Machine-learning estimates for real and hypothetical materials.

crystal  space group  case  theory  remark  result
Mg₃MnRh₄  Im3̄m  -  ML-r²SCAN  -  estimated band gap 0.0 eV
FeVO₄ (ferric vanadate)  C2/m  -  ML-r²SCANh  -  electronic permittivity 5.5
O₃SbSc₃  P2₁/m  (001) slab  ML-RPBE  -  adsorption energy of O by RPBE -0.5 eV
InSb₀.₁₂₅P₀.₈₇₅/Al₀.₁₈₇₅In₀.₈₁₂₅As heterostructure, (110) orientation, at the in-plane lattice constant of ZnSe₀.₁₈₇₅Te₀.₈₁₂₅  -  -  ML-HSE06 + SOC  this method failed a lab check  hole barrier from the first layer into the second -0.1 eV
Ta(110) coating on SrF₂(110) (fluorite structure)  -  -  ML-r²SCAN+rVV10 with HSE06 band edges  -  electron barrier 2.5 eV
CsPO₃ (cesium metaphosphate)  Pnma  -  ML-r²SCAN  -  mean electron effective mass 0.5 electron masses
Ga₀.₂₅Al₀.₇₅N/ZnO heterostructure, (0001) orientation, at the in-plane lattice constant of Mg₀.₀₆₂₅Zn₀.₉₃₇₅O  -  -  ML-HSE06 + SOC  this method failed a lab check  electron barrier from the first layer into the second -1.2 eV
Ac₃I₃K₄Na₂O₁₈  Fm3̄m  -  ML-HSE  -  electronic permittivity 3.1
a-Se-Sb-Ge (37 at.% Sb and 7 at.% Ge, balance Se)  -  -  ML-r²SCAN with HSE06's shift  a learned potential made the glass; this method failed a lab check  estimated Tauc gap 1.2 eV
a-Si-Ge-Te-Se (27 at.% Ge, 23 at.% Te and 21 at.% Se, balance Si)  -  -  ML-HSE  a learned potential made the glass  estimated gap without tail states 1.7 eV
Fe₂O₇Ti₂  P2₁  (111) slab  ML-r²SCAN  -  ionization potential 6.7 eV
Cl₃₂IrO₈Se₈Th₇  P1  -  ML-HSE06+D3  -  formation energy -1.8 eV per atom
B₁₃MgSiTi  Fm3̄m  -  ML-r²SCAN  -  resistivity at 300 K 30 μΩ cm
AsGeLiTe  Pca2₁  -  ML-r²SCAN  -  formation energy -0.4 eV per atom
a-Te-Sb-Ga (13 at.% Sb and 10 at.% Ga, balance Te)  -  -  ML-r²SCAN+D3  a learned potential made the glass  formation energy 0.0 eV/atom
BaF₂O₇Si₂Y₂  P1̄  Zr_Y center  ML-r²SCAN with HSE06 band edges  further charges may be stable  transition level above valence band (+1/0) 5.1 eV